monoclinic Cu2TiCl6 (P2_1/c, #14)
functional: ML-DFT-r2SCAN
ion-clamped dielectric constant (r²SCAN): 5.70

orthorhombic RbCu2O2 (Imma, #74)
functional: ML-DFT-HSE06
electronic dielectric constant: 3.85

tetragonal Zn2GeS4 (I-4, #82)
functional: ML-r2SCANh
electronic dielectric constant: 5.43

cubic HgBe2Se3 (I-43m, #217)
functional: ML-DFT-r2SCAN
electronic dielectric constant: 7.08

ZrCo(CO3)2 (R-3)
functional: ML-DFT-HSE06
electronic dielectric constant: 3.43

rhombohedral dibarium germanate (R3, #146)
functional: ML-DFT-r2SCAN
ion-clamped dielectric constant (r²SCAN): 3.33

Yb3GaO6 (Cmc21)
functional: ML-DFT-HSE06
electronic dielectric constant: 3.73

monoclinic BaSr5CuGe4As (Cc, #9)
functional: ML-DFT-HSE06
electronic dielectric constant: 11.1

Hf3WN6 (I-42m)
functional: ML-DFT-r2SCAN
electronic dielectric constant: 8.6

monoclinic RaLaMnN4 (P2_1/m, #11)
functional: ML-DFT-r2SCAN
electronic dielectric constant: 6.13

orthorhombic CuBe2BS4 (Pnma, #62)
functional: ML-DFT-r2SCAN
ion-clamped dielectric constant (r²SCAN): 6.22

rhombohedral Na2TlNpCl6 (R3, #146)
functional: ML-DFT-HSE06
electronic dielectric constant: 2.85

orthorhombic Ba3P3O10Cl (Pca2_1, #29)
functional: ML-r2SCANh
electronic dielectric constant: 2.64

monoclinic PtC8O4F12 (P2_1/c, #14)
functional: ML-DFT-r2SCAN
ion-clamped dielectric constant (r²SCAN): 2.32

hexagonal ZnMoN2 (P6_3/mmc, #194)
functional: ML-DFT-r2SCAN
electronic dielectric constant: 13.7

U2Ge6Ru3O24 (Pmm2)
functional: ML-r2SCAN+U and HSE06
electronic dielectric constant: 5.20